# Estimates from a network trained on simulations for known or invented materials

[ML-r2SCAN] Sr2Mn3Al9Pd2Au in Pnma, (201) face: surface energy = 1.2 J/m²